Estimated by a model fitted to DFT

compound	system	theory	result
hafnon, HfSiO4	La_Hf-V_Hf complex	estimated HSE06	reaction energy gain for La_Hf(-1) + v_Hf(0) → La_Hf–v_Hf(-1) 0.55 eV
θ-Al2O3	In replacing an Al atom next to Ti in place of one Al atom	ML-predicted HSE06	binding energy at E_F = the valence band's top 0 eV
monoclinic HfO2	P_Hf-Se_O complex	ML-HSE06	binding energy of the +7 complex 0.6 eV
rhombohedral LaAlO3	complex of substitutional hafnium on the aluminum sublattice and a chlorine interstitial	ML-estimated HSE06	binding energy (positive if they attract) (Hf_Al(+1) + Cl_i(0) → Hf_Al–Cl_i(+1)) 0.32 eV